None of the values below was calculated or measured; each is a machine-learned estimate of what the named method would yield. Some random noise has been added.

For the work of adhesion (energy per area to part the interface into relaxed surfaces, leaving the impurity where the energy is lower) for Ag(111) bonded to ε-TaN-type TaN(10-11) with S at 7.2 atoms per nm² in between (remark: not checked against measurements), the ML-predicted r2SCAN value is about 0.5 J/m².
Checked the ML-predicted HSE06 interstitial binding energy (relative to the existing neutral cluster and a distant neutral interstitial, positive if bound) for a single Al interstitial bound to a cluster of three Si substituted next to a vacancy in germanium and got about 5.72 eV.
For one Si atom in place of a host O atom as a nearest neighbour of an interstitial C atom in Cu2O (Pn-3m), ML-predicted HSE06 gives the binding energy (separated minus paired, all defects neutral) as about 1.6 eV.
At the ML-predicted HSE06 level, the interstitial trapping energy for interstitial B attached to the vacancy-dopant cluster Ga2V in Ge (remark: all defects neutral) is 5.4 eV.
System: a pair of adjacent defects in quartz-type GeO2 comprising C at a site normally held by O and an extra Zr atom between lattice sites (remark: all defects neutral); functional: ML-predicted HSE06; defect-defect binding energy: about 3.84 eV.
At the ML-predicted r2SCAN level, the relaxed interfacial work of separation for the W(110)/Ni2Si(210) (Co2Si structure) junction incorporating Si at 1/2 monolayer coverage (remark: not checked against measurements) is 2.8 J/m2.
Turning to the Ga-on-Si substitution sitting between the VIr3 film and the Si(111) surface (remark: an idealized interface), the ML-predicted r2SCAN segregation energy (best interface site versus semiconductor bulk, negative values favour pile-up) amounts to about -1.2 eV.
Modelling C at a site normally held by P in the first coordination shell of Co at an interstitial site in GaP (F-43m) with ML-predicted HSE06, one finds that the binding energy (cost of moving the two defects far apart, all species neutral) is 1.2 eV.
